Compound; Space group; Theory; Result
lanthanum dysprosium aluminum oxide (LaDyAl2O6); Cmmm; ML-DFT (r2SCAN); electronic part of the relative permittivity (εel) 4.15
gallium hafnium carbide (Ga2HfC2); P-3m1; ML-r²SCAN+rVV10; compression modulus 157 GPa